Task: estimate the ML-r²SCAN result for Al and Mn on each other's sites in Th3MnAl3Si2 [P-62m] (charge: 0).
Answer: defect formation energy E_form of a closely spaced antisite pair 0.57 eV

Task: estimate the ML-r2SCAN+rVV10 with HSE06 band edges result for the orthorhombic IrGe (001)/orthorhombic P2O5 (100) contact (remark: this method failed a lab check).
Answer: n-type SBH 1.05 eV

Task: estimate the ML-r2SCAN+rVV10 with HSE06 band edges result for orthorhombic CsO (011) on a trigonal SnS2 (0001) substrate.
Answer: valence band lineup (film measured from the substrate) 1.33 eV

Q: What does ML-r2SCAN+U and HSE06 give for BaO10P2V2 [Fdd2]?
A: The high-frequency dielectric constant is 3.38.

Q: What does ML-HSE06 + SOC give for Zn0.375Cd0.625S/Si0.25Ge0.75 on GaAs(110) (remark: this method failed a lab check)?
A: The valence band lineup (first layer measured from the second layer) is -1.88 eV.

Q: What does ML-r2SCAN+rVV10 with HSE06 band edges give for the tetragonal TaO2 (100)/trigonal SrZn2P2 (0001) contact (remark: this method failed a lab check)?
A: The n-type SBH is 0.84 eV.

Q: What does ML-r²SCAN give for the Sc-Zn-Ga compound Sc5ZnGa4 [P4/mmm]?
A: The ΔEf is -0.59 eV/atom.

Task: estimate the ML-RPBE result for the (11-22) surface of Zr-Ag-Au compound Zr4Ag9Au3 [P-6m2].
Answer: hydrogen adsorption energy calculated with the RPBE functional -0.43 eV